Values estimated by a neural network (not calculations)

We ran ML-DFT-HSE06 on ScGaTeO₆ in P4̄2m, No. 111 and found that its reflectance below the gap is 0.106.
When Ni4BiAt5 in R3m is calculated with ML-r2SCAN+rVV10, the formation energy with spin-orbit coupling is 0.07 eV/atom.